Estimated by a model fitted to DFT

Within surrogate hybrid DFT (HSE06), migration of the H_C–v_C pair in 4H-carborundum (+1 charge state) is found to have a migration barrier of 2.65 eV.